# ML estimates for real and hypothetical materials (not first-principles results)

We ran ML-r2SCAN on the (110) facet of monoclinic Cr2VTe4 (Cm) and found that its adsorption energy of CO by r2SCAN is -1.02 eV.
When Li3Tl2Ag9Se9 (Ibam) is calculated with ML-r2SCAN, the mean electron mass is 0.158 electron masses.